Surrogate-model predictions

We ran ML-HSE06 on substitutional Sc on the C sublattice paired with interstitial H in 3C-SiC in F-43m and found that its charge-neutral pair binding energy is 2.6 eV.